Hf (0001)/rock salt-type TiN (110) | ML-r2SCAN+rVV10 (remark: this method failed a lab check) | work of separation (WoS) 4.15 J m-2
Ca2FN [Fd-3m, #227], C at the N position | ML-r2SCAN with HSE06 band edges (remark: further charges may be stable) | transition level ε(1-/0) measured from the VBM 2.09 eV
monoclinic GeS2 (001)/face-centered cubic Au (111) stack | ML-r2SCAN+rVV10 (remark: this method failed a lab check) | work of interfacial separation 0.56 J m-2
orthorhombic ScSi (001)/cubic Co2MnSi (110) stack | ML-r2SCAN+rVV10 (remark: this method failed a lab check) | work of interfacial separation 3.13 J m-2
MnSbTe [P21/c, #14] | ML-DFT (r2SCAN) | plasma energy ħω_p (r2SCAN) 2.25 eV
Ti5Ge5Se4C [P4/n], (102) surface | an ML model of the study of adsorption in HSE06 (starting from r2SCAN's structures) | E_ads(Cl) from HSE06 -1.50 eV
HfGe [Pnma] | ML-DFT (r2SCAN) (remark: without LO-TO splitting) | highest-frequency Γ mode without LO–TO splitting 237 cm-1
Ca3LaSb3 [R-3c, #167] | ML-DFT (r2SCAN) | valence-band hole effective mass 0.34 m0